{"formula": "H-terminated diamond (110) with a TiSi2 overlayer", "xc": "ML-DFT-r2SCAN", "interfacial energy σ [J m-2]": 0.82}